Rough figures, taken from calculations and perturbed at random.

The approximate HSE06 prediction for the E$_{bind}$ for E$_F$ at midgap (energy released on pairing) of the vacancy-nitrogen pair (V$_{O}$–N$_{O}$) in rhombohedral LaAlO$_3$ is 0.6 eV.
The approximate HSE06 bulk-to-interface segregation energy ΔE$_{seg}$ (GaAs bulk reference) for interstitial F at the Al$_{0.5}$Ga$_{0.5}$As/GaAs(001) interface (areal density 1.56 × 10¹⁴ cm⁻²) is about -0.86 eV.
Approximate r²SCAN+rVV10 work of separation for Fm$\bar{3}$m NdTe(100)/F$\bar{4}$3m ZnS(110) (remark: this method failed a lab check: work of separation): about 0.40 J m-2.
With approximate r²SCAN, the GB segregation energy at the energetically preferred site for cobalt in ruthenium at 700 K is about -0.9 eV.
The E$_{bind}$ for neutral pair from neutral constituents (energy released on pairing) that approximate HSE06 assigns to the vacancy-sulfur pair (V$_{In}$–S$_{P}$) in InP (remark: S_P–v_In can rearrange into a lower defect; v_In(0) can rearrange into a lower defect; the host may rearrange around v_In(0); v_In can rearrange into a lower defect) is 1.43 eV.
Based on approximate HSE06, the charge-state transition level (0/−) under the CBM for substitutional vanadium on the silicon site neighboring substitutional boron on the carbon site in 4H-SiC (#186) is estimated at about 1.37 eV.
Modelling interstitial lithium diffusion in bulk 2H-WSe$_2$ (#194, q = +1) with approximate r²SCAN, one finds that the migration barrier within the (0 0 1) plane is 0.31 eV.
If approximate PBE0 is used for Al on Si's site next to interstitial F in α-quartz SiO2 (P3221) (remark: Al_Si–F_i(0) can rearrange into a lower defect; Al_Si–F_i can rearrange into a lower defect), the resulting charge-state transition level (+/0) referenced to the VBM is 0.46 eV.
Going by approximate r²SCAN, the charge-state transition level (2+/+) referenced to the VBM for Pt on Si's site next to Se on Si's site in diamond cubic Si (Fd-3m) should be about 0.1 eV.
For Ga migration by the interstitial mechanism in HfSiO4 (I41/amd, zircon-type, charge +1), the upper bound for the barrier height of long-range 3-D migration expected from approximate r²SCAN is 2.14 eV.
Here the VBM of SbI$_3$ relative to MoTeS for 1L-MoTeS/1L-SbI$_3$ (remark: this method failed a lab check: barrier for holes) is given by approximate r²SCAN+rVV10 with HSE06 band edges as -0.34 eV.
Next is 1L-Cu$_2$WS$_4$/1L-GaSe (remark: this method failed a lab check: barrier for holes), where approximate r²SCAN+rVV10 with HSE06 band edges puts the VBM of GaSe relative to Cu$_2$WS$_4$ at about -0.1 eV.
Our approximate r²SCAN (Ansatz, unrelaxed, k points: 3, spin orbit: False) estimate of the segregation energy with respect to a bulk site for In substituting for Si in the film (site 10, 4 Ti and 3 Si neighbors) of the amorphous Ti$_{0.50}$Si$_{0.50}$/Si contact (wide sample 10) is about -1.53 eV.
Density functional theory with approximate HSE06 puts the VBM of Al$_{0.25}$Ga$_{0.75}$N relative to GaN for the interface of Al0.25Ga0.75N on GaN(0001) at about -0.13 eV.
The approximate r²SCAN+rVV10 number for the work of separation of B-type pentoxide-structured Ta$_2$O$_5$(111) covered by W(110) (remark: this method failed a lab check: a work of adhesion's change between two substrates) is 2.07 J m-2.
Approximate r²SCAN+rVV10 with HSE06 band edges puts the CBM of InP relative to MoS$_2$ for F$\bar{4}$3m InP(111)B on top of R3m MoS$_2$(0001) at 1.5 eV.
Property: energy of the lowest-lying structure found with net charge 0 and pair distance 3.84 Å, referenced to the closest pair; system: the niobium-nitrogen pair (Nb$_{Hf}$–N$_{O}$) in monoclinic HfO$_2$; approximate r²SCAN value: about 0.32 eV.
The approximate r²SCAN+rVV10 with HSE06 band edges VBM of antimonene relative to MoSSe for MoSSe on antimonene (remark: this method failed a lab check: barrier for holes) is about 0.55 eV.
